These calculated values have been blurred a little, so none is exact

approximate hybrid DFT (HSE06) predicts that a Si_Ga-Si_Ga pair in InGaZnO4 (space group No. 10) (ordered alloy phase) has a pairing energy (Fermi energy at mid-gap, positive = bound) of 0.33 eV.

approximate hybrid DFT (HSE06) predicts that a Ca_Ga-Vac_N pair in alpha-GaN has a pairing energy (Fermi energy at the conduction band edge, positive = bound) of 0.88 eV.